Estimated by a model fitted to DFT

HfZrO4 (Pc, no. 7), Sr–Fe defect pair (Sr_Zr–Fe_i), an ordered alloy by surrogate HSE06 hybrid DFT (remark: shallow levels aren't counted) -> acceptor ionization energy (-/0) 2.92 eV
monoclinic HfO2, C–In defect pair (C_Hf–In_Hf) by ML-predicted HSE06 hybrid DFT -> E_b (C_Hf⁺ + In_Hf⁰ → (C_Hf–In_Hf)⁺, energy cost of separating the pair) 0.96 eV
4H-SiC (P63mc, no. 186), Ca–C defect pair (Ca_Si–C_i) by ML-HSE06 hybrid DFT (remark: shallow levels aren't counted) -> (+/2+) level relative to the valence band maximum 0.61 eV
cuprite Cu2O, P–P defect pair (P_O–P_O) by ML-predicted HSE06 hybrid DFT -> E_b (E_F at midgap, energy cost of separating the pair) 0.58 eV
hexagonal GaN, Ni–Li defect pair (Ni_Ga–Li_i) by estimated HSE06 hybrid DFT -> E_b (E_F at midgap, energy cost of separating the pair) 0.69 eV
zinc-blende GaAs, defect pair of F replacing As and vanadium at an interstitial site by ML-predicted HSE06 hybrid DFT (remark: shallow levels aren't counted) -> (0/+) level relative to the valence band maximum 0.76 eV
zinc-blende GaSb, Cl–H defect pair (Cl_Sb–H_i) by surrogate HSE06 hybrid DFT -> E_b (Cl_Sb⁰ + H_i⁻ → (Cl_Sb–H_i)⁻, energy cost of separating the pair) 1.02 eV
c-BN, C–Cl defect pair (C_B–Cl_i) by ML-predicted HSE06 hybrid DFT -> E_b (C_B⁻ + Cl_i⁻ → (C_B–Cl_i)²⁻, energy cost of separating the pair) 1.63 eV
cubic ZnTe, P–Re defect pair (P_Te–Re_Zn) by ML-predicted HSE06 hybrid DFT (remark: shallow levels aren't counted) -> (2-/-) level's depth below the conduction band minimum 0.04 eV
2H-WS2 (P63/mmc), Hf on W's site next to Y on W's site by ML-HSE06 hybrid DFT (remark: shallow levels aren't counted) -> acceptor ionization energy (-/0) 0.32 eV
diamond-cubic Ge (Fd-3m), vacancy of Ge next to interstitial Cu by surrogate HSE06 hybrid DFT (remark: shallow levels aren't counted) -> (3-/2-) level relative to the valence band maximum 0.54 eV
monoclinic Ga2O3, Ca–vacancy defect pair (Ca_Ga–V_O) by surrogate HSE06 hybrid DFT -> E_b (neutral pair from neutral constituents, energy cost of separating the pair) 2.38 eV
hexagonal La2O3 (P-3m1), interstitial C next to interstitial Li by ML-estimated HSE06 hybrid DFT -> E_b (C_i⁴⁺ + Li_i⁺ → (C_i–Li_i)⁵⁺, energy cost of separating the pair) -0.2 eV
Si-I, C–Si defect pair (C_Si–Si_i) by estimated HSE06 hybrid DFT -> E_b (C_Si⁰ + Si_i⁰ → (C_Si–Si_i)⁰, energy cost of separating the pair) 1.39 eV
orthorhombic NiSi, diffusion of Ni-site S via Ni vacancies by ML-estimated r2SCAN meta-GGA -> migration barrier 2.12 eV
BeO (P63mc), Y migration by the interstitial mechanism, wurtzite, charge +3 by ML-estimated HSE06 hybrid DFT -> migration barrier 2.39 eV
InGaZnO4 (P2/m, no. 10), B–Ba defect pair (B_Ga–Ba_Ga), an ordered alloy by surrogate HSE06 hybrid DFT -> E_b (B_Ga⁰ + Ba_Ga⁰ → (B_Ga–Ba_Ga)⁰, energy cost of separating the pair) 0.98 eV
w-AlN, Mn–Sc defect pair (Mn_Al–Sc_Al) by ML-HSE06 hybrid DFT (remark: shallow levels aren't counted) -> (0/+) level relative to the valence band maximum 1.3 eV
alpha-Al2O3, Fe–Si defect pair (Fe_Al–Si_Al) by estimated HSE06 hybrid DFT -> E_b (Fe_Al⁻ + Si_Al⁺ → (Fe_Al–Si_Al)⁰, energy cost of separating the pair) 0.63 eV
garnet Y3Al5O12, migration of the C interstitial, charge state +4 by ML-predicted r2SCAN meta-GGA -> migration barrier 1.48 eV
zinc-blende SiGe, Lu–N defect pair (Lu_Si–N_i), an ordered alloy by surrogate HSE06 hybrid DFT -> E_b (E_F at the CBM, energy cost of separating the pair) 0.04 eV
wurtzite ZnO (P63mc, no. 186), Be–vacancy defect pair (Be_Zn–V_Zn) by ML-HSE06 hybrid DFT -> E_b (neutral pair from neutral constituents, energy cost of separating the pair) 0.49 eV
rutile SnO2, migration of the Si interstitial, charge state +2 by surrogate r2SCAN meta-GGA -> migration barrier 1.04 eV
β-Si3N4, migration of the Au interstitial, charge state 0 by ML-r2SCAN meta-GGA -> migration barrier 0.24 eV
C-type Y2O3, As–F defect pair (As_Y–F_O) by surrogate HSE06 hybrid DFT (remark: shallow levels aren't counted) -> (-/+) level relative to the valence band maximum 3.87 eV
low quartz (SiO2), Cr–H defect pair (Cr_i–H_i) by ML-HSE06 hybrid DFT (remark: shallow levels aren't counted) -> (0/+) level relative to the valence band maximum 4.64 eV
monoclinic ZrO2, Sn–Ta defect pair (Sn_Zr–Ta_Zr) by ML-predicted HSE06 hybrid DFT -> E_b (Sn_Zr⁰ + Ta_Zr⁺ → (Sn_Zr–Ta_Zr)⁺, energy cost of separating the pair) 0.09 eV
rhombohedral perovskite LaAlO3, Na–P defect pair (Na_La–P_O) by surrogate HSE06 hybrid DFT -> E_b (neutral pair from neutral constituents, energy cost of separating the pair) 4.44 eV
ZnSe (F-43m), S migration by the interstitial mechanism, zinc-blende, charge -2 by ML-estimated r2SCAN meta-GGA -> migration barrier 1.22 eV
cubic ZnS, C–Cl defect pair (C_Zn–Cl_S) by surrogate HSE06 hybrid DFT (remark: shallow levels aren't counted) -> (+/3+) level's depth below the conduction band minimum 2.49 eV
sinoite (Si2N2O), Ga–Na defect pair (Ga_Si–Na_i) by surrogate HSE06 hybrid DFT -> E_b (neutral pair from neutral constituents, energy cost of separating the pair) 6.05 eV
zinc-blende InP, diffusion of In-site Lu via In vacancies, charge state -3 by ML-r2SCAN meta-GGA -> migration barrier 1.71 eV